Estimated by a model fitted to DFT

When tetragonal CoSn$_{2}$(101) on top of monoclinic YNbO$_{4}$(010) is calculated with ML-estimated r2SCAN+rVV10 (remark: this method failed a lab check: work of separation), the ideal work of separation is 0.36 J m⁻².

When Cmcm NiB(111) on Pnma SrRuO3(010) is calculated with ML-estimated r2SCAN+rVV10, the ideal work of separation is 2.48 J m⁻².

We ran ML-estimated r2SCAN+rVV10 on yellow TlI(001) on top of B1 CdO(100) and found that its ideal work of separation is 0.51 J m⁻².

We ran ML-estimated r2SCAN+rVV10 on P21/c Co2Al9(101) on P63/mmc Zr(10-11) and found that its ideal work of separation is 3.61 J m⁻².

We ran ML-estimated r2SCAN+rVV10 on P63/mmc Cd(0001) on I41md NbAs(101) and found that its ideal work of separation is 1.52 J m⁻².

We ran ML-estimated r2SCAN+rVV10 on hexagonal Ru$_{7}$B$_{3}$(0001) on top of cubic LuMg(100) and found that its ideal work of separation is 4.45 J m⁻².

We ran ML-estimated r2SCAN+rVV10 on orthorhombic LaInO$_{3}$(110) on top of hexagonal MoSe$_{2}$(0001) and found that its ideal work of separation is 0.36 J m⁻².

We ran ML-estimated r2SCAN+rVV10 on orthorhombic La$_{2}$TiO$_{5}$(001) on top of tetragonal CuInS$_{2}$(110) and found that its ideal work of separation is 1.29 J m⁻².

When cubic Pd$_{3}$Sn(110) on top of monoclinic Cu$_{6}$Sn$_{5}$(100) is calculated with ML-estimated r2SCAN+rVV10, the ideal work of separation is 2.75 J m⁻².

When cubic YPt$_{3}$(111) on top of orthorhombic Pd$_{2}$B(101) is calculated with ML-estimated r2SCAN+rVV10, the ideal work of separation is 3.38 J m⁻².

When R-3m RbHoSe2(0001) on Fm-3m KI(100) is calculated with ML-estimated r2SCAN+rVV10, the ideal work of separation is 0.21 J m⁻².

We ran ML-estimated r2SCAN+rVV10 on orthorhombic CaSnO$_{3}$(010) on top of cubic AlP(100) and found that its ideal work of separation is 2.41 J m⁻².

When tetragonal BaCu$_{2}$O$_{2}$(001) on top of NaCl-type LiH(100) is calculated with ML-estimated r2SCAN+rVV10, the ideal work of separation is 0.94 J m⁻².

When hexagonal C(0001) on top of cubic GeTe(100) is calculated with ML-estimated r2SCAN+rVV10 (remark: this method failed a lab check: work of separation), the ideal work of separation is 0.3 J m⁻².

When cubic ScPd$_{3}$(110) on top of orthorhombic BaPdS$_{2}$(010) is calculated with ML-estimated r2SCAN+rVV10 (remark: this method failed a lab check: work of separation), the ideal work of separation is 1.69 J m⁻².

When cubic AuZn(100) on top of cubic HfN(100) is calculated with ML-estimated r2SCAN+rVV10, the ideal work of separation is 2.48 J m⁻².